Estimated by a model fitted to DFT

P6/mmm CoSn(20-21) on P-3m1 TiSe2(0001)
functional: estimated r2SCAN+rVV10
work of interfacial separation: 0.8 J m⁻²

AgYTe2(100) grown on BP(100)
functional: estimated r2SCAN+rVV10
work of interfacial separation: 1.5 J m⁻²

Rh2P(110) grown on TaAs(103)
functional: estimated r2SCAN+rVV10
work of interfacial separation: 2.3 J m⁻²

Fm-3m Ir2P(110) on Pm-3m LaSn3(110)
functional: estimated r2SCAN+rVV10
work of interfacial separation: 2.5 J m⁻²

P42/mnm TaO2(110) on P63/mmc NbSe2(0001)
functional: estimated r2SCAN+rVV10
work of interfacial separation: 0.5 J m⁻²

C2/m CuAl(11-2) on I-42d CuAlSe2(101)
functional: estimated r2SCAN+rVV10
remark: this method failed a lab check: work of separation
work of interfacial separation: 1.3 J m⁻²

SnO2(110) grown on Pb3O4(100)
functional: estimated r2SCAN+rVV10
work of interfacial separation: 1 J m⁻²

R-3m Ba3V2O8(01-12) on Pnma CaSnO3(100)
functional: estimated r2SCAN+rVV10
work of interfacial separation: 1.2 J m⁻²

Na(110) on HfO2(110) (polar orthorhombic hafnia structure)
functional: estimated r2SCAN+rVV10
remark: this method failed a lab check: a work of adhesion's change between two substrates
work of separation (WoS): 0.9 J m⁻²

Ni3P(100) grown on Tm(0001)
functional: estimated r2SCAN+rVV10
work of interfacial separation: 4 J m⁻²

PdGa(110) grown on GaAs(110)
functional: estimated r2SCAN+rVV10
remark: this method failed a lab check: work of separation
work of interfacial separation: 1.5 J m⁻²

PtSe2(0001) grown on TaO2(110)
functional: estimated r2SCAN+rVV10
work of interfacial separation: 0.4 J m⁻²

CuAu(101) on top of C49-type TiSi2(111)
functional: estimated r2SCAN+rVV10
remark: this method has passed no lab check, and failed one on pairs that react
work of separation (WoS): 2.4 J m⁻²

SrSn(010) grown on HfC(100)
functional: estimated r2SCAN+rVV10
work of interfacial separation: 1 J m⁻²

Fm-3m Pt(110) on Pnma Sr3SiO(010)
functional: estimated r2SCAN+rVV10
remark: this method failed a lab check: work of separation
work of interfacial separation: 2.6 J m⁻²

CuGaS2(101) grown on HfS2(0001)
functional: estimated r2SCAN+rVV10
work of interfacial separation: 0.3 J m⁻²

Ti(0001) on top of NbN(001)
functional: estimated r2SCAN+rVV10
remark: this method has passed no lab check, and failed one on pairs that react
work of separation (WoS): 3.6 J m⁻²

Nb3Sn(100) grown on MnAl(001)
functional: estimated r2SCAN+rVV10
work of interfacial separation: 3.8 J m⁻²

In(101) grown on SiS2(010)
functional: estimated r2SCAN+rVV10
remark: this method failed a lab check: work of separation
work of interfacial separation: 0.2 J m⁻²

Cu3Au(111) grown on Sn(110)
functional: estimated r2SCAN+rVV10
work of interfacial separation: 2 J m⁻²

HfSe3(101) grown on Ge(100)
functional: estimated r2SCAN+rVV10
work of interfacial separation: 0.8 J m⁻²

PdCu3(111) grown on Ti2AlN(0001)
functional: estimated r2SCAN+rVV10
work of interfacial separation: 4.5 J m⁻²

Ag(100) grown on CdGeAs2(100)
functional: estimated r2SCAN+rVV10
remark: this method failed a lab check: work of separation
work of interfacial separation: 1.2 J m⁻²

Sb(0001) grown on tetragonal ZrO2(101)
functional: estimated r2SCAN+rVV10
remark: this method failed a lab check: work of separation
work of interfacial separation: 0.4 J m⁻²